A fitted model's guesses for known or invented materials.

At the ML-r2SCAN+rVV10 level, Sb(0001) on a LaScO3(001) substrate (remark: this method failed a lab check) shows an ideal work of separation of 0.4 J m⁻².